Surrogate-model predictions for possibly hypothetical materials (not simulated directly):

According to ML-HSE06 hybrid DFT, Ba3Cu3Ga4O22P4 [P1] has an electronic dielectric constant of 2.98.
According to ML-r2SCAN meta-GGA, Li2MoO4 [R-3] has an electronic dielectric constant of 2.72.
At the ML-r2SCAN meta-GGA level, AsCaNbO6 [P312] shows an electronic dielectric constant of 3.95.
At the ML-HSE06 hybrid DFT level, BCe3O3S3 [C2] shows an electronic dielectric constant of 5.12.
At the ML-r2SCAN meta-GGA level, BiDy2O6Sc [I222] shows an electronic part of the relative permittivity at the r²SCAN level of 4.71.
According to ML-HSE06 hybrid DFT, LuO19Ta7 [P3m1] has an electronic dielectric constant of 4.48.
At the ML-r2SCAN meta-GGA level, CaMg4O5 [C2/m] shows an electronic dielectric constant of 3.17.
According to ML-HSE06, on the structure from r²SCANh, O6Ta2Zn [R3] has a high-frequency dielectric constant (HSE06) of 4.63.
According to ML-r²SCAN+U and HSE06, CrO6V2W [R3] has an electronic dielectric constant of 6.68.
At the ML-r2SCAN meta-GGA level, SrB2O(OH)6·2H2O [P-1] shows an electronic dielectric constant of 2.40.
According to ML-HSE06 hybrid DFT, F3PdTl [Pm-3m] has an electronic dielectric constant of 3.78.
At the ML-r²SCAN and r²SCAN+rVV10 level, ordered Rb4.5Li3.5GeS6 [C2/c] shows an electronic dielectric constant of 3.54.
At the ML-r2SCAN meta-GGA level, K2Nb4O12Pb [P21] shows an electronic dielectric constant of 5.08.
At the ML-HSE06 hybrid DFT level, NaBa2ReO6 [Fm-3m] shows an electronic dielectric constant of 3.97.
According to ML-r2SCAN meta-GGA, Al3B4LuO12 [R32] has an electronic dielectric constant of 3.08.
According to ML-r2SCAN meta-GGA, CaO3Si [Pbca] has an electronic dielectric constant of 2.76.